# Surrogate-model predictions for possibly hypothetical materials (not first-principles results)

When O migration by the vacancy mechanism in Li6ZnO4 (space group Cmcm) (charge: -2, path: the easiest) is calculated with ML-r2SCAN on a learned potential's paths, the migration energy is 1.26 eV.
We ran an ML model of a dielectric-dependent hybrid+SOC on a β-Al<sub>0.25</sub>In<sub>0.5</sub>Ga<sub>1.25</sub>O<sub>3</sub>/β-AlIn<sub>0.5</sub>Ga<sub>0.5</sub>O<sub>3</sub> heterostructure on β-AlIn<sub>0.5</sub>Ga<sub>0.5</sub>O<sub>3</sub>(−201) (remark: this method failed a lab check) and found that its VBM of β-Al<sub>0.25</sub>In<sub>0.5</sub>Ga<sub>1.25</sub>O<sub>3</sub> relative to β-AlIn<sub>0.5</sub>Ga<sub>0.5</sub>O<sub>3</sub> is 0.17 eV.
We ran ML-r²SCAN on Ag3Au2Zn2 (space group Immm) and found that its plasma frequency is 7.62 eV.
When ML PtSe<sub>2</sub> supported on Pd(111) is calculated with ML-r2SCAN+rVV10, the rigid work of separation is 1.69 J m-2.
We ran ML-HSE06 on In on Cd's site in Cd2TeSe (space group I-42d) (remark: further charges may be stable) and found that its (+/0) charge transition level above the VBM is 1.48 eV.
We ran ML-r2SCAN+rVV10 on Li2Ta2W3Se7 (space group Ama2) and found that its modulus of elasticity in shear is 46.3 GPa.
When V<sub>3</sub>Ta<sub>3</sub>Ac<sub>2</sub>SiO<sub>19</sub>F<sub>2</sub> (space group P-1, triclinic) is calculated with ML-r2SCAN+rVV10, the CBM effective mass is 3.9 m_e.
When a GaAs/In<sub>0.5</sub>Al<sub>0.5</sub>As heterostructure on Al<sub>0.75</sub>Ga<sub>0.25</sub>As(001) is calculated with ML-HSE06+SOC (remark: this method failed a lab check), the VBM of GaAs relative to In<sub>0.5</sub>Al<sub>0.5</sub>As is 0.12 eV.